Approximate values from a learned model for real and hypothetical materials (not first-principles results)

The (2 0 1) surface of Zr$_2$CuGe$_2$ [P4/mbm, tetragonal] was studied in ML-RPBE, where its ΔE$_{ads}$(OH) at the RPBE level equals -1.48 eV.